Ge23Si9Te35Se33 glass (at.%) was studied in ML-DFT-HSE06 (remark: a learned potential made the glass), where its estimated gap without tail states equals 1.66 eV.